# Estimates from a network trained on simulations

ML-r2SCAN+rVV10 run on amorphous Ti65Nb23B12 oxide (remark: a learned potential made the glass) finished: density = 3.93 g cm⁻³
ML-r2SCAN+rVV10 run on amorphous Mg47.1Ti2O51 (remark: a learned potential made the glass) finished: density = 2.95 g cm⁻³
ML-r2SCAN run on amorphous ZrIr (atomic ratio Zr:Ir = 77:23) (remark: a learned potential made the glass) finished: density = 9.02 g cm⁻³
ML-r2SCAN+rVV10 run on amorphous Ta91Fe9 oxide (remark: a learned potential made the glass) finished: density = 7.42 g cm⁻³
ML-r2SCAN+rVV10 run on amorphous In–Sn–Ge–Sc–O (15.8 at.% In, 9.2 at.% Sn, 7.3 at.% Ge, 4.4 at.% Sc and 63.3 at.% O) (remark: a learned potential made the glass) finished: density = 6.04 g cm⁻³
ML-r2SCAN+rVV10 run on amorphous Ge13Se83Te4 (remark: a learned potential made the glass) finished: density = 4.27 g cm⁻³
ML-r2SCAN+rVV10 run on amorphous B–Hf–Al–Si–O–N (16.1 at.% B, 13.4 at.% Hf, 7.6 at.% Al, 7.6 at.% Si, 10.5 at.% O and 44.8 at.% N) (remark: a learned potential made the glass) finished: density = 5.48 g cm⁻³
ML-r2SCAN run on amorphous FeCoTiB (atomic ratio Fe:Co:Ti:B = 53:21:8:18) (remark: a learned potential made the glass) finished: density = 7.32 g cm⁻³
ML-r2SCAN+rVV10 run on amorphous GaLiTe (atomic ratio Ga:Li:Te = 27:7:66) (remark: a learned potential made the glass) finished: density = 5.34 g cm⁻³
ML-r2SCAN+rVV10 run on amorphous ZnAsTeSe (atomic ratio Zn:As:Te:Se = 39:28:15:18) (remark: a learned potential made the glass) finished: density = 5.10 g cm⁻³
ML-r2SCAN+rVV10 run on amorphous Ge57Pb43 oxide (remark: a learned potential made the glass) finished: density = 6.15 g cm⁻³
ML-r2SCAN+rVV10 run on amorphous Si27.5Ca8.7O63.8 (remark: a learned potential made the glass) finished: density = 2.50 g cm⁻³
ML-r2SCAN+rVV10 run on amorphous AsTeSe (atomic ratio As:Te:Se = 4:37:59) (remark: a learned potential made the glass) finished: density = 4.94 g cm⁻³
ML-r2SCAN+rVV10 run on amorphous Zr26.1Nb5.2Al1.3O67.3 (remark: a learned potential made the glass) finished: density = 5.34 g cm⁻³
ML-r2SCAN+rVV10 run on amorphous B31.7P3.5Y3.5O61.4 (remark: a learned potential made the glass) finished: density = 2.36 g cm⁻³
ML-r2SCAN+rVV10 run on amorphous Al31.2Bi7.2La1.6O60 (remark: a learned potential made the glass) finished: density = 4.69 g cm⁻³
ML-r2SCAN+rVV10 run on amorphous Zr–W–O (18.7 at.% Zr, 11 at.% W and 70.3 at.% O) (remark: a learned potential made the glass) finished: density = 5.76 g cm⁻³
ML-r2SCAN+rVV10 run on amorphous Nb60Ga34Ge6 oxide (remark: a learned potential made the glass) finished: density = 4.41 g cm⁻³
ML-r2SCAN+rVV10 run on amorphous Zn27.8In17.8O54.4 (remark: a learned potential made the glass) finished: density = 6.20 g cm⁻³
ML-r2SCAN+rVV10 run on amorphous In33.1Sn4.7Zn1.6O60.6 (remark: a learned potential made the glass) finished: density = 6.83 g cm⁻³
ML-r2SCAN run on amorphous Zr4Ir (remark: a learned potential made the glass) finished: density = 8.66 g cm⁻³
ML-r2SCAN+rVV10 run on amorphous Hf81Ti19 oxynitride with 23% N (remark: a learned potential made the glass) finished: density = 8.84 g cm⁻³
ML-r2SCAN+rVV10 run on amorphous Zn–In–Mg–O (26.9 at.% Zn, 14.4 at.% In, 5.1 at.% Mg and 53.6 at.% O) (remark: a learned potential made the glass) finished: density = 5.83 g cm⁻³
ML-r2SCAN run on amorphous FeTaB (atomic ratio Fe:Ta:B = 52:23:25) (remark: a learned potential made the glass) finished: density = 10.58 g cm⁻³
ML-r2SCAN run on amorphous Fe68Ta14P9Si9 (remark: a learned potential made the glass) finished: density = 9.01 g cm⁻³
ML-r2SCAN+rVV10 run on amorphous Hf–Al–Zr–Ba–O (12.6 at.% Hf, 10 at.% Al, 8.5 at.% Zr, 5.9 at.% Ba and 63 at.% O) (remark: a learned potential made the glass) finished: density = 6.24 g cm⁻³
ML-r2SCAN+rVV10 run on amorphous Ga53Ti34Ta13 oxide (remark: a learned potential made the glass) finished: density = 5.19 g cm⁻³
ML-r2SCAN+rVV10 run on amorphous GaGeTeSe (atomic ratio Ga:Ge:Te:Se = 26:12:13:49) (remark: a learned potential made the glass) finished: density = 4.82 g cm⁻³
ML-r2SCAN run on amorphous CoCrGeB (atomic ratio Co:Cr:Ge:B = 33:6:40:21) (remark: a learned potential made the glass) finished: density = 7.02 g cm⁻³
ML-r2SCAN+rVV10 run on amorphous La–Ta–Hf–O (23.8 at.% La, 7.6 at.% Ta, 4.7 at.% Hf and 64 at.% O) (remark: a learned potential made the glass) finished: density = 7.10 g cm⁻³
ML-r2SCAN+rVV10 run on amorphous SbTeS (atomic ratio Sb:Te:S = 4:11:85) (remark: a learned potential made the glass) finished: density = 2.71 g cm⁻³
ML-r2SCAN+rVV10 run on amorphous GeSiSe (atomic ratio Ge:Si:Se = 42:15:43) (remark: a learned potential made the glass) finished: density = 4.36 g cm⁻³